1. orthorhombic Ba(NH3)2(BH4)2 (#30): ML-r2SCAN+rVV10 electron band mass 1.1 m_e
2. triclinic Ag3Cu3P2S8 (#1), F_S defect: ML-r2SCAN with HSE06 band edges (remark: further charges may be stable) (0/+1) thermodynamic transition level above the valence band edge 1.2 eV